Task: estimate the ML-r2SCAN+rVV10 result for the CrB-structured tantalum monoboride (111)/lead(001) interface (remark: this method failed a lab check).
Answer: interface separation energy 1.73 J m⁻²

Q: What does ML-r2SCAN+rVV10 give for the (100) surface of CsHg3Bi (Cmcm)?
A: The work function φ is 3.44 eV.

Task: estimate the ML-HSE06 + SOC result for the AlSb0.9375As0.0625–In0.6875Ga0.3125As0.5625Sb0.4375 heterointerface, pseudomorphic on GaSb(001) (remark: this method failed a lab check).
Answer: CBM of In0.6875Ga0.3125As0.5625Sb0.4375 relative to AlAs0.0625Sb0.9375 -1.12 eV

Task: estimate the ML-r2SCAN+rVV10 result for I4/mcm Zr2Ni(211) on Pmc21 InGaN2(110) [wurtzite (10-10)] (remark: this method failed a lab check).
Answer: work of separation per unit area 3.64 J m⁻²

Task: estimate the ML-r2SCAN+rVV10 result for amorphous Ge9Hf3Se83Te5 (remark: a learned potential made the glass).
Answer: Young's modulus (Y) 13.6 GPa

Task: estimate the ML-r²SCAN result for SrCa4Pd2 (P21/m).
Answer: G-modulus 11.4 GPa

Task: estimate the ML-r2SCAN+rVV10 with HSE06 band edges result for monolayer WSi2N4 on VN(100) (remark: this method failed a lab check).
Answer: n-type Schottky barrier height 0.68 eV

Task: estimate the ML-r²SCAN result for BaIrAl2 (Cmcm).
Answer: estimated VBM–CBM gap 0.00 eV

Q: What does ML-r2SCAN+rVV10 with HSE06 band edges give for the rhombohedral PtTe(0001)/cubic calcium sulfide (100) interface (remark: this method failed a lab check)?
A: The n-type Schottky barrier height is 2.40 eV.

Q: What does ML-r²SCAN give for amorphous Pt62Co28Ge10 (remark: a learned potential made the glass)?
A: The formation energy per atom is -0.13 eV/atom.

Q: What does ML-r2SCAN+rVV10 give for the TaN-terminated tantalum nitride (0001) (ε-TaN type)/cobalt aluminide (110) interface (remark: this method failed a lab check)?
A: The interface separation energy is 2.69 J m⁻².

Task: estimate the ML model of a learned potential result for amorphous Se50Sb18Te32.
Answer: density (d) 5.27 g/cm³

Q: What does ML-r²SCAN give for Ta5B6 on top of F-terminated diamond(100)?
A: The interfacial energy per unit area (γ_int) is -1.51 J m⁻².

Task: estimate the ML-HSE06 + SOC result for In0.375Ga0.625P/In0.5Al0.5As0.25P0.75 on In0.125Al0.875As(001) (remark: this method failed a lab check).
Answer: CBM of In0.5Al0.5As0.25P0.75 relative to In0.375Ga0.625P 0.09 eV

Q: What does ML-r2SCAN with HSE06 band edges give for Ir2P on In2AsP(001) (remark: this method failed a lab check)?
A: The n-type Schottky barrier height is -0.03 eV.

Q: What does ML-r2SCAN+rVV10 give for Nb2CS2/single-layer germanium monosulfide?
A: The unrelaxed W_sep is 0.35 J m⁻².

Q: What does an ML model of a dielectric-dependent hybrid + SOC give for the β-In0.5Al1.5O3–β-Al0.5In0.25Ga1.25O3 heterointerface, pseudomorphic on β-Ga2O3(−201) (remark: this method failed a lab check)?
A: The VBM of β-Al1.5In0.5O3 relative to β-Al0.5In0.25Ga1.25O3 is -0.21 eV.

Task: estimate the ML-HSE result for N on Se's site in BiAl2Se4 (P4/nnc) (remark: further charges may be stable).
Answer: (1+/0) defect level above the top of the valence band 0.48 eV

Q: What does ML-r²SCAN give for SrCeO3 (001) (P21/m) (from the bulk band edges)?
A: The E_vac − E_VBM is 5.15 eV.

Task: estimate the ML-HSE result for the Ni_Sc defect in ScSbTe3 (Pnma) (remark: further charges may be stable).
Answer: (1+/0) defect level above the top of the valence band 0.01 eV

Q: What does ML-r2SCAN, averaged at 300 K, over all directions give for Rb2HgCl2F2 (I4/mmm)?
A: The direction-averaged hole mass is 2.55 m0.

Task: estimate the ML-r²SCAN result for the Al host with Zr solute at T = 900 K.
Answer: ΔG_seg (bulk → GB) -0.42 eV

Task: estimate the ML-r²SCAN result for the (013) surface of W3Hf3B4 (Amm2).
Answer: surface energy per unit area 3.27 J m⁻²

Q: What does ML-r²SCAN give for Sr3AlN3 (P63/m) (remark: without LO-TO splitting)?
A: The maximum zone-center phonon frequency (no LO-TO splitting) is 696 cm⁻¹.

Q: What does ML-HSE give for PbBiSe2F (P4/nmm)?
A: The estimated VBM–CBM gap is 1.01 eV.

Q: What does ML-r2SCAN+rVV10 with HSE06 band edges give for F-43m ZnS(110) on F-43m AlAs(110)?
A: The VBM of ZnS relative to AlAs is -1.20 eV.

Task: estimate the ML-r²SCAN result for the (11-21) surface of Be38TeSe31S6 (P-6).
Answer: surface energy per unit area 0.66 J m⁻²

Q: What does ML-r²SCAN give for PdGa on top of aluminum arsenide (001)?
A: The interfacial energy per unit area (γ_int) is 0.98 J m⁻².

Q: What does ML-HSE give for amorphous Si0.9La0.1O1.347N0.402 (remark: a learned potential made the glass)?
A: The estimated bandgap energy with band tails included is 4.64 eV.

Task: estimate the ML-r2SCAN+rVV10 with HSE06 band edges result for cubic germanium telluride (100) grown on cubic strontium titanate (110).
Answer: VBM of GeTe relative to SrTiO3 3.25 eV

Task: estimate the ML-r2SCAN+rVV10 with HSE06 band edges result for Fm-3m TiN(100) on I-42m Cu2CdSnS4(001) (remark: this method failed a lab check).
Answer: n-type Schottky barrier height 0.00 eV

Q: What does ML-r2SCAN+rVV10 give for amorphous Hf0.92Ba0.08O0.94N0.653 (remark: a learned potential made the glass)?
A: The Young's modulus (Y) is 144 GPa.